Neither calculated nor measured, every value below is a machine-learned model's estimate of what the named method would find. Some random noise has been added.

ML-predicted r2SCAN predicts the segregation energy for interstitial Mn at the buried interface of V3Ge (relaxed from COD 1538974)-covered SiGe(001) (remark: an idealized interface) to be about -2.9 eV.
ML-predicted r2SCAN predicts the best-site segregation energy (interface minus semiconductor interior) for substitutional Se on the Si site at the HfIr3 (relaxed from COD 1522740)/Si(111) interface (remark: an idealized interface) to be -2.5 eV.
ML-predicted r2SCAN dopant segregation energy (best interface site relative to the semiconductor interior, negative if the interface is preferred) for Sn occupying one Ge site at the junction of MoSi2 (MoSi2 type) and Ge(110) (remark: an idealized interface): -0.9 eV.
Note that the ML-predicted r2SCAN relaxed separation work for Ir(111) bonded to rock salt-type VN(001) with Cl at a coverage of 1/2 ML in between (remark: not checked against measurements) is 0.6 J/m2.
Question: For Hf at an interstitial site at the junction of amorphous Al2Hf2O7 and Si(001) (remark: an idealized interface; a learned potential made the glass), what is the dopant segregation energy in ML-predicted r2SCAN? Answer: -2.2 eV.
In the ML-predicted r2SCAN description of the Al_i defect where amorphous Ti0.8Zr0.2O2 meets Ge(001) (remark: an idealized interface; a learned potential made the glass), the bulk-to-interface segregation energy is -5.1 eV.
The ML-predicted HSE06 neutral-state binding energy for Sc at an interstitial site directly beside Cd occupying one B site in cubic BN is about 5.44 eV.
For the dopant segregation energy (best interface site relative to the semiconductor interior, negative if the interface is preferred) of N at an interstitial site sitting between the NbIr (relaxed from COD 2310164) film and the SiGe(001) surface (remark: an idealized interface), ML-predicted r2SCAN yields about -2.1 eV.
If you need the interfacial dopant segregation energy for a single Zn atom replacing Si in the interfacial region of Ta2Ni/Si(001) (remark: an idealized interface), ML-predicted r2SCAN gives -2.1 eV.
With the ML-predicted r2SCAN functional, the impurity-modified work of separation for Ni(001) on O-ended PtCoO2(0001) (delafossite structure) with 1/4 ML of N between them (remark: not checked against measurements) works out to about 2.0 J/m².
ML-predicted r2SCAN segregation energy (dopant energy at the best interface site minus that inside the semiconductor) for the La/SiGe(110) heterointerface hosting one Ta atom in an interstitial position (remark: an idealized interface): about -2.6 eV.
The ML-predicted HSE06 result for the pairing energy (isolated neutral defects minus neutral pair, positive if bound) of an interstitial Zr atom and substitutional Mg side by side in Ge is 2.07 eV.
The ML-predicted HSE06 value of the binding energy (cost of moving the two defects far apart, all species neutral) for ZnO containing a single B atom replacing Zn and Cl on the O sublattice as nearest neighbours is 1.36 eV.
Modelling Sr(001) on orthorhombic perovskite-type LaScO3(100) with Cr impurities at 1.1e15 cm⁻² trapped beneath the film (remark: this method failed a lab check: a work of adhesion's change between two substrates) with ML-predicted r2SCAN+rVV10, one finds that the relaxed adhesion energy (work per area to split the interface, minimized over which surface keeps the impurity) is 1.0 J/m².
For the Sn(100)/Al-ended 211 MAX-type V2AlC(0001) interface after the addition of Si at a dose of 2.6e14 cm^-2 (remark: not checked against measurements), the relaxed film-substrate work of separation at the ML-predicted r2SCAN level of theory is 1.4 J/m².
We report the ML-predicted HSE06 defect-pair binding energy (all species neutral, positive for attraction) for the nearest-neighbour pair of an extra Mo atom between lattice sites and the Ti interstitial in MoS2 (P63/mmc) as about 0.8 eV.
System: interstitial Pd added to a vacancy with four Sb on neighbouring lattice sites in Si (Fd-3m) (remark: all defects neutral); functional: ML-predicted HSE06; interstitial trapping energy: 1.2 eV.
For a system consisting of germanium containing interstitial vanadium attached to a vacancy whose nearest neighbours include three B, the ML-predicted HSE06 interstitial detachment energy (cost of moving the added interstitial far from the cluster, all species neutral) is 4.11 eV.
